Estimated by a model fitted to DFT

At the estimated r²SCAN+rVV10 level, trigonal Sc2C(0001) on top of tetragonal WSi2(001) shows a work of separation of 3.7 J/m².
According to estimated r²SCAN+rVV10, NaCl-type NdTe(100) on top of orthorhombic Ag2SiO3(001) (remark: this method failed a lab check: work of separation) has a work of separation of 1.9 J/m².
At the estimated r²SCAN+rVV10 level, I4/mmm SrGa4(101) on Fd-3m ScNi2(110) shows a work of separation of 3.1 J/m².
At the estimated r²SCAN+rVV10 level, orthorhombic CaTi2O4(001) on top of cubic InP(110) (remark: this method failed a lab check: work of separation) shows a work of separation of 1.1 J/m².
According to estimated r²SCAN+rVV10, orthorhombic BeSiN2(010) on top of hexagonal BaNiO3(11-20) has a work of separation of 1.7 J/m².
According to estimated r²SCAN+rVV10, B2 TbZn(100) on top of cubic BeSe(110) (remark: this method failed a lab check: work of separation) has a work of separation of 1.5 J/m².
According to estimated r²SCAN+rVV10, P63/mmc Ho(0001) on P63/mmc Tm(10-10) has a work of separation of 2.3 J/m².
At the estimated r²SCAN+rVV10 level, hexagonal MnAs(10-10) on top of monoclinic ZrTe3(001) shows a work of separation of 0.5 J/m².
According to estimated r²SCAN+rVV10, cubic CoSi2(110) on top of cubic SrPd2(111) has a work of separation of 2.3 J/m².
According to estimated r²SCAN+rVV10, Fm-3m Ni(111) on I4/mmm Ba3In2O6(001) (remark: this method failed a lab check: work of separation) has a work of separation of 1 J/m².
According to estimated r²SCAN+rVV10, trigonal Ti2O(10-10) on top of tetragonal Ti5Si4(001) has a work of separation of 4.4 J/m².
According to estimated r²SCAN+rVV10, tetragonal Rb2CaH4(001) on top of tetragonal AgTaF6(001) has a work of separation of 0.8 J/m².